Estimated by a model fitted to DFT

Compound, Functional, Ideal work of separation [J m-2]
sodium(100)/silver(110) interface, surrogate r2SCAN+rVV10, 1.28